Machine-learning estimates, not calculations

ML-estimated r2SCAN+rVV10 run on Ti₃O (101̄0)/BAs (110) interface (remark: this method failed a lab check: work of separation) finished: W_sep = 2.66 J m-2
ML-estimated r2SCAN+rVV10 run on BeSe (110)/cubic CdS (110) interface finished: W_sep = 0.28 J m-2
ML-estimated r2SCAN+rVV10 run on Al (100)/CoGe₂ (110) interface finished: W_sep = 2.74 J m-2
ML-estimated r2SCAN+rVV10 run on Nb₃Se₄ (101̄0)/TiAl (101) interface finished: W_sep = 1.9 J m-2
ML-estimated r2SCAN+rVV10 run on LaOF (001)/SrAgP (101̄4) interface finished: W_sep = 1.25 J m-2
ML-estimated r2SCAN+rVV10 run on Cr (110)/Bi₃Se₄ (0001) interface finished: W_sep = 2.43 J m-2
ML-estimated r2SCAN+rVV10 run on Mn₂Au (103)/NaTlO₂ (101̄4) interface (remark: this method failed a lab check: work of separation) finished: W_sep = 2.62 J m-2
ML-estimated r2SCAN+rVV10 run on cubic TaN (100)/PrCd (100) interface finished: W_sep = 2.04 J m-2